Formula & Method & Remark & n-type Schottky barrier height [eV] \\
\hline
fluorite-type NiSi$_{2}$(110) deposited on tetragonal LaCuOSe(102) & ML-r²SCAN+rVV10 with HSE06 band edges & this method failed a lab check & 1.79 \\
CsCl-type PrCd(110) deposited on hexagonal BaAgSb(10-10) & ML-r²SCAN+rVV10 with HSE06 band edges & this method failed a lab check; 4f levels left out & 0.42 \\
cubic VN(100) deposited on tetragonal CdGeAs$_{2}$(100) & ML-r²SCAN+rVV10 with HSE06 band edges & this method failed a lab check & 0.15 \\
cubic ScAl$_{3}$(110) deposited on rhombohedral Bi$_{2}$Se$_{3}$(0001) & ML-r²SCAN+rVV10 with HSE06 band edges & this method failed a lab check & -0.72 \\
cubic FeCo(110) deposited on cubic KMgF$_{3}$(100) & ML-r²SCAN+rVV10 with HSE06 band edges & this method failed a lab check & 4.19 \\
face-centered cubic Ag(100) deposited on trigonal MgAl$_{2}$C$_{2}$(0001) & ML-r²SCAN+rVV10 with HSE06 band edges & this method failed a lab check & 1.73 \\
cubic Nb$_{3}$Ge(100) deposited on trigonal CaMg$_{2}$Bi$_{2}$(0001) & ML-r²SCAN+rVV10 with HSE06 band edges & this method failed a lab check & 0.52 \\
cubic Fe(100) deposited on cubic ScPdSb(110) & ML-r²SCAN+rVV10 with HSE06 band edges & this method failed a lab check & 0.46 \\
cubic VN(100) deposited on vacancy-ordered double perovskite Cs$_{2}$ZrCl$_{6}$(100) & ML-r²SCAN+rVV10 with HSE06 band edges & this method failed a lab check & 1.13 \\
fcc Pt(110) deposited on antifluorite K$_{2}$Te(110) & ML-r²SCAN+rVV10 with HSE06 band edges & this method failed a lab check & 0.89 \\
cubic Fe(100) deposited on orthorhombic AlGaN$_{2}$(010) [wurtzite (10-10)], lattice match 3 & ML-r²SCAN+rVV10 with HSE06 band edges & this method failed a lab check & 1.95 \\
fcc Pt(111) deposited on wurtz-stannite AgCd$_{2}$GaS$_{4}$(100) & ML-r²SCAN+rVV10 with HSE06 band edges & this method failed a lab check & 0.75 \\